SrSiMnCuO6 [P21] by ML-r2SCAN+U => magnetisation 0.098 T
hexagonal dicobalt phosphide by ML-r²SCAN => hydrostatic bulk modulus 227 GPa
SrLaCrO4 [I4mm] by ML-r2SCAN+U => volume 13.3 Å³ per atom
SrPtO3 [P63/mmc] by ML-r²SCAN => electron mass (in the ab plane) 2.40 m_e
Na2USe4 [Fd-3m] by ML-r2SCAN+rVV10 => hydrostatic bulk modulus 33 GPa
Ba3Rh2Zn4 [C2/m] by ML-r²SCAN => lowest plasmon 8.6 eV
Mg4TaAl2Cr [Pmma] by ML-r2SCAN+rVV10 => elastic constant (C44) 55.9 GPa
Rb2Sr2US6 [C2/m] by ML-r2SCAN+rVV10 => estimated least direct gap with spin-orbit coupling 1.16 eV
SrHf9Ni2 [P-1] by ML-r²SCAN => reflectance (650 nm) 56.3 %
PtPdS2 [R-3m] by ML-r²SCAN => elastic constant (C13) 90 GPa
β-Dy2B4O9 by ML-r²SCAN => electron polaron binding 370 meV
Zr3Ta10NbIr2 [C2/m] by ML-r²SCAN => cohesive energy 7.58 eV/atom
Ca2PtN2 [I4/mmm], 300 K by ML-r²SCAN => median speed (heat carriers) 2.57 km/s
LaNi2B2N [P-31m] by ML-r²SCAN => unscreened plasma energy of free electrons 4.55 eV
Hf3Ti3Fe2Mo12Pt2 [C2] by ML-r²SCAN => sunlight absorbed by an opaque piece 34.5 %
RhAgPtSn [Pmmm] by ML-r²SCAN => interband ε2 (5 eV) 7.54
Y2CoAu2Se6 [P-4] by ML-r2SCAN+rVV10 => formation energy with spin-orbit coupling -0.96 eV/atom
film of Y2C on α-Ga2O3(0001) by ML-r2SCAN with HSE06 band edges (remark: this method failed a lab check) => hole barrier 4.58 eV
Ba4Ca3CdF16 [I4/mcm] by ML-r²SCAN => hole mass (along c) 9.9 m_e
Ba6Au3Sn [P21/m] by ML-r²SCAN => longitudinal sound speed 2.31 km/s
NiRh(BO3)2 [R-3] by ML-r²SCAN => interband ε2 (1 eV) 3.73
TeSe3H [P1] by ML-HSE => electronic polarisability 24.4 Å³ per formula unit
BiO (bismuth monoxide) [Fm-3m] by ML-r²SCAN => volume 17.9 Å³ per atom
MgScSe2 [Amm2] by ML-r2SCAN+rVV10 => daylight through a 10 nm film 75.0 %